Machine-learning estimates, not calculations

surrogate r2SCAN+rVV10 gives Cu(001) on ZrO2(111) (baddeleyite structure) (remark: this method failed a lab check: a work of adhesion's change between two substrates) an ideal work of separation of 1 J/m2.
surrogate r2SCAN+rVV10 predicts that the L21 Co2MnAl(100)/cubic ScAs(100) interface has an ideal work of separation of 3 J/m2.